Properties predicted by machine learning for possibly hypothetical materials (not calculations):

## tetragonal Ta3V15Fe3Os (space group P4/n, no. 85)
ML-DFT-r2SCAN results
absorption cross section per unit volume of a small sphere in water from 400 to 700 nm: 10.1 μm²/μm³

## Zr6Ga8Ge16Ir3 (space group P4/mmm)
ML-DFT-r2SCAN results
interband ε_2 at 3 eV: 20.9

## amorphous Zr0.57Y0.25Hf0.18O0.75N0.75
ML-r2SCAN with HSE06's shift results
remark: a learned potential made the glass; this method failed a lab check
index of refraction (n) for 633 nm light: 2.507

## tetragonal Mg8Mn (space group I4/mmm, no. 139)
ML-DFT-r2SCAN results
spectral reflectance R(λ) at 450 nm: 85.3 %